ML estimates for materials that may not exist (not calculations):

[ML-r2SCAN+U] bismuth nickel fluoride BiNiF6 in P312 (remark: without LO-TO splitting): ω_max(Γ) = 501 1/cm
[ML-r2SCAN] Be2GePtS4 in Pmn21 (remark: without LO-TO splitting): ω_max(Γ) = 592 1/cm
[ML-r2SCAN+rVV10] mercury indium telluride HgIn2Te4 in Cm (remark: without LO-TO splitting): ω_max(Γ) = 180 1/cm
[ML-r2SCAN] As4RuH6 in R-3c (remark: without LO-TO splitting): ω_max(Γ) = 1984 1/cm